Properties predicted by machine learning (not first-principles results)

- ML ZrS3 contacted by TaN(110): ML-r2SCAN+rVV10 with HSE06 band edges (remark: this method failed a lab check) electron barrier height -0.07 eV